Estimated by a model fitted to DFT

formula	method	remark	separation work [J/m^2]
TiTc(111) deposited on Fe2O3(0001)	ML-r²SCAN+rVV10	this method failed a lab check: work of separation	3.41